NbB2 (P6/mmm), (0001) surface plane by ML-r²SCAN → surface energy 2.7 J/m2
Mo4Cr (R-3m), (0001) surface plane by ML-r²SCAN → surface energy 3.1 J/m2
BaGeTeP4 (P2_1/m), (10-1) surface plane by ML-r2SCAN+rVV10 → surface energy 0.4 J/m2
ScTaAu6 (Pmmn), (100) surface by ML-r²SCAN → surface energy 1.3 J/m2
GeSe3 (Cmcm), (130) surface by ML-r2SCAN+rVV10 → surface energy 0.2 J/m2
TaFeRhIr (I-4m2), (001) surface by ML-r²SCAN → surface energy 2.8 J/m2
YZnSn (P6_3/mmc), (10-13) surface plane by ML-r²SCAN → surface energy 1.2 J/m2
Ni8GeAs2 (C2/m), (001) surface plane by ML-r²SCAN → surface energy 1.4 J/m2
ThAgSn2 (P4/mmm), (110) surface plane by ML-r²SCAN → surface energy 0.9 J/m2
HfNbO4 (P2_12_12), (001) surface plane by ML-r²SCAN → surface energy 1.3 J/m2
Mn2In3 (P4_132), (110) surface plane by ML-r²SCAN → surface energy 0.7 J/m2
CuAlSe2 (I-42d), (110) surface by ML-r²SCAN → surface energy 0.5 J/m2
CsLiSn2Br3Cl3 (R3), (3-2-12) surface plane by ML-r2SCAN+rVV10 → surface energy 0.2 J/m2
double perovskite Sr2YNbO6, (10-1) surface plane by ML-r²SCAN → surface energy 1.2 J/m2
L21 CeAu2In, (331) surface plane by ML-r²SCAN → surface energy 1.0 J/m2
Sr4Sn11NbO16 (P1), (1-10) surface plane by ML-PBEsol → surface energy 0.4 J/m2
NaRe2O6 (Fm-3m), (110) surface plane by ML-r²SCAN → surface energy 1.3 J/m2
Ca2SnSe4 (Cmmm), (130) surface plane by ML-r²SCAN → surface energy 0.3 J/m2
PdAg2 (P-3m1), (0001) surface plane by ML-r2SCAN+rVV10 → surface energy 1.3 J/m2
Be6PN3 (Ia-3), (111) surface by ML-r²SCAN → surface energy 1.0 J/m2
ThMnSiB2O8 (P-1), (10-1) surface plane by ML-r²SCAN → surface energy 0.8 J/m2
Lu6WO12 (R-3), (0001) surface plane by ML-r²SCAN → surface energy 0.9 J/m2
Cu3WMo2B4 (Amm2), (011) surface plane by ML-r²SCAN → surface energy 2.8 J/m2
NpIrSn (P-62m), (10-10) surface plane by ML-RPBE → surface energy 1.1 J/m2